# Output of a DFT surrogate for possibly hypothetical materials (not calculations)

Formula	Symmetry	Case	Functional	Remark	Result
glassy ZrTeSe (atomic ratio Zr:Te:Se = 32:33:35)	-	-	ML-r2SCAN+rVV10	a learned potential made the glass	mass density (ρ) 5.33 g/cm3
Ta7Se12	P-31m	-	ML-r2SCAN+rVV10	-	E_form -0.90 eV/atom
BaAgLuTe3	P21/m	-	ML-r2SCAN+rVV10	-	effective mass of electrons 0.41 m_0
Cu3Au(111)–single-layer PtSe2 interface	-	-	ML-r2SCAN+rVV10	-	unrelaxed W_sep 1.06 J/m^2
Ca2ZnWN4	Pmn21	-	ML-HSE06	-	ion-clamped dielectric constant 4.95
SrCuBS4	P42/mnm	N on S's site, in the growth that favours it most	ML-r2SCAN with HSE06 band edges	further charges may be stable	E_form (EF at midgap) 3.44 eV
double-layer TaSe2	-	-	ML-r2SCAN+rVV10	this method failed a lab check	work of separation W_sep 0.359 J/m^2
Cu2GeSeS2(010) slab	Cmc21	-	ML-RPBE	-	DFT (RPBE) adsorption energy for S* 0.83 eV
K2Ge2O5	P21/c	-	ML-PBE0	-	static k value 6.8
Si15CS32	I-4	S-on-C antisite defect	ML-r2SCAN+rVV10 with HSE06 band edges	further charges may be stable	charge-state transition level (-1/0) referenced to the VBM 2.51 eV
CaZnGa3	I-4m2	-	ML-r2SCAN	-	plasma frequency 5.15 eV
NaSbO3/SrZr0.75Hf0.25O3 on Ba0.5Pb0.5TiO3(001)	-	-	an ML model of a dielectric-dependent hybrid+SOC	this method failed a lab check	VBO (NaSbO3 − SrZr0.75Hf0.25O3) -0.26 eV
Lu2Sc6Ga7	P63/mmc	-	ML-r2SCAN	-	E_form -0.64 eV/atom
a-Al2O3–La3Si interface	-	-	ML-r2SCAN	a learned potential made the glass; this method failed a lab check	effective work function 3.33 eV
a-Si0.8Nb0.2O1.8N0.2/Si interface	-	-	ML-r2SCAN with hybrid band edges	a learned potential made the glass; this method failed a lab check	conduction band offset (CBO, Si0.8Nb0.2O1.8N0.2 relative to Si) 1.40 eV
glassy Ta–Hf–O–N (20.5 at.% Ta, 13.1 at.% Hf, 44.5 at.% O and 21.9 at.% N)	-	-	ML-r2SCAN+rVV10	a learned potential made the glass	modulus of elasticity in tension 144 GPa
CsNi2In9(10-10) slab	P6/mmm	-	ML-r2SCAN+rVV10	-	surface energy γ 0.65 J/m^2
RbNa2As3Cl12F6	C2	-	ML-r2SCAN	-	static k value 4.90
glassy Si–Al–Ba–Ca–O–N (22.2 at.% Si, 8 at.% Al, 7.6 at.% Ba, 4.2 at.% Ca, 37.7 at.% O and 20.3 at.% N)	-	-	ML-r2SCAN with HSE06's shift	a learned potential made the glass; this method failed a lab check	predicted Tauc optical gap 4.82 eV
ZnSiTeO6(0001) slab	P312	-	ML-r2SCAN	-	ionisation energy 7.54 eV
ruthenium	P63/mmc	dilute Zr solute	ML-r2SCAN	-	solution energy relative to the elemental solute -0.27 eV
Cd0.8125Zn0.1875Se/In0.5Al0.375Ga0.125As heterojunction on a (110) InP substrate	-	-	ML-HSE06+SOC	this method failed a lab check	CBO (In0.5Al0.375Ga0.125As − Zn0.1875Cd0.8125Se) 0.34 eV
Fr4RbAc3F12	P-6	-	ML-HSE06	-	predicted energy band gap 0.33 eV
Ca4Nb2Co3Si4Ge	R-3m	-	ML-r2SCAN	-	predicted energy band gap 0.00 eV